Machine-learning estimates, not calculations

Formula & Space group & Case & Theory & Remark & Result \\
\hline
bixbyite In2O3 & - & nearest-neighbor pair of titanium in place of one indium atom and silicon substituting for oxygen & ML-estimated HSE06 & shallow levels aren't counted & CBM-referenced depth of ε(+5/+3) 1.05 eV \\
HfZrO4 & Pc & nearest-neighbor pair of a vacancy on the O site and S in place of one O atom, an ordered alloy & estimated HSE06 & shallow levels aren't counted & CBM-referenced depth of ε(0/-2) 0.47 eV \\
In0.5Ga0.5As, with In and Ga in alternate (001) planes (the real alloy is mostly random) & - & extra N atom between lattice sites next to Sc occupying one Ga site & ML-estimated HSE06 & shallow levels aren't counted & depth of the 0/-1 level below the CBM 0.13 eV \\
rutile SnO2 & P42/mnm & lithium at a tin site next to lithium substituting for tin & ML-estimated HSE06 & shallow levels aren't counted & -2/-3 transition level relative to the CBM (downward) 0.66 eV \\
4H-SiC & - & In on C's site next to Pt on Si's site & ML-HSE06 & shallow levels aren't counted & -2/-3 thermodynamic level below the CBM 0.07 eV \\
wurtzite AlN & - & selenium on the nitrogen site beside manganese at an aluminum site & ML-HSE06 & shallow levels aren't counted & E_C − ε(+1/0) 3.73 eV \\